{"compound": "C2H5KN3O3SiS2 (010)", "space_group": "P-1, no. 2", "method": "ML-r²SCAN+rVV10", "surface energy [J m-2]": 0.2}
{"compound": "GdNaFr2I6", "space_group": "Fm-3m, no. 225", "method": "ML-r²SCAN+rVV10", "G-modulus [GPa]": 8}